Neural-network predictions for real and hypothetical materials (not first-principles results)

Calculations on Zn3InScO6 [R3m] with ML-r²SCAN yield an effective mass of holes in the a–b plane of 1.53 m₀.